At the ML-r2SCAN+rVV10 with HSE06 band edges level, the Cl$_{\mathrm{Se}}$ defect in Sr$_{2}$CaSnSe$_{4}$ (space group P2/m) (in the growth regime where the defect forms most readily) (remark: further charges may be stable) shows a defect formation enthalpy with the Fermi energy at midgap of 0.64 eV.